Rough figures, taken from calculations and perturbed at random

approximate HSE06 run on β-Si3N4 (P63/m), Mg_Si-Si_N finished: association energy (energy cost of separating the pair) for Mg_Si^{-} + Si_N^{+} -> (Mg_Si-Si_N)^{0} = 2.38 eV
approximate HSE06 run on ordered Hf0.5Zr0.5O2 (Pc), La_Zr-Ta_Hf, an ordered alloy finished: transition level ε(-/0) measured from the VBM = 4.75 eV